Please note that all values here are machine-learned estimates of the indicated method's results, not actual calculations or measurements. Some random noise has been added.

With the ML-predicted HSE06 functional, the binding energy Eb (energy cost of separating the pair) for neutral defects for the Cr–F complex (Cr_{i}–F_{i}) in cubic indium oxide works out to 3.9 eV.
Here the trapping energy (energy released when the neutral cluster binds one more neutral interstitial) for an extra Ti atom between lattice sites trapped by the vacancy-centred S4V cluster in Si-I is given by ML-predicted HSE06 as about 0.97 eV.
Property: work of separation after relaxation; system: W(110) in contact with polar orthorhombic hafnia-structured HfO2(210) across an interface containing an amount of H equivalent to 3/4 ML (remark: not checked against measurements); ML-predicted r2SCAN value: 0.7 J m-2.
The relaxed adhesion energy (work per area to split the interface, minimized over which surface keeps the impurity) for the Al(111)/VB(101) stack with Al at an areal density of 2.2 nm^-2 between the layers (remark: not checked against measurements), according to ML-predicted r2SCAN, is about 2.75 J m-2.
The binding energy Eb for neutral pair from neutral constituents (positive means attraction) that ML-predicted HSE06 assigns to the Li_Al–Ge_Al center in rhombohedral lanthanum aluminium oxide (R-3c) is about 4.5 eV.
Here the total association energy (energy released when the vacancy and all dopants come together, all species neutral) for a complex of one vacancy and two Si and two In on adjoining lattice sites in germanium (Ge) is given by ML-predicted HSE06 as 2.25 eV.
With the ML-predicted r2SCAN functional, the segregation energy (energy change on moving the dopant from inside the semiconductor to its most stable interface site) for the Au interstitial at the interface of Si(001) with an overlayer of BeAu (remark: an idealized interface) works out to -3.0 eV.
Turning to the W(110)/α-cristobalite-structured SiO2(111) stack with 11.4 atoms/nm² of F between the layers (remark: not checked against measurements), the ML-predicted r2SCAN impurity-modified work of separation amounts to about 0.2 J m-2.
If ML-predicted r2SCAN is used for an interface between Mo3Ge and Si(001) containing the Be-on-Si substitution (remark: an idealized interface), the resulting interfacial segregation energy is -1.81 eV.
The value we adopt for the ML-predicted r2SCAN work of separation (relaxed, with the impurity staying on whichever surface gives the lower energy) of CuAu(101) in contact with SnO2(101) across an interface containing 8.8 C atoms per square nanometre (remark: not checked against measurements) is 0.4 J m-2.
For the pairing energy (neutral defects, > 0 is attractive) of a vacancy of O next to interstitial Pd in tetragonal SrTiO3 (I4/mcm), ML-predicted HSE06 yields 2.41 eV.
ML-predicted HSE06 | the H_i–V_O complex in fluorite ceria | binding energy for neutral pair from neutral constituents (energy cost of separating the pair) | 1.50 eV
For the E_bind (neutral defects, isolated defects minus complex) of the (Se_Ge + Mn_i) complex in zinc-blende Si0.5Ge0.5 (an ordered alloy), ML-predicted HSE06 yields 1.1 eV.
With exchange and correlation described by ML-predicted r2SCAN+rVV10, the film-substrate work of separation (including relaxation, with the impurity remaining on the surface where it is more stable) for the Cu(001)/rock salt-structured TaN(001) stack with Cr at a dose of 1.0e15 cm^-2 between the layers (remark: this method has passed no lab check, and failed one on pairs that react) is 4.0 J m-2.
We consider an interface between CrGe (FeSi type) and Si(111) containing a single Sn atom replacing Si (remark: an idealized interface), for which the ML-predicted r2SCAN best-site segregation energy (interface minus semiconductor interior) is about -0.49 eV.
